Na6CrMo2F24 [C2/m]
functional: ML-r²SCAN
highest polar LO phonon frequency: 765 cm⁻¹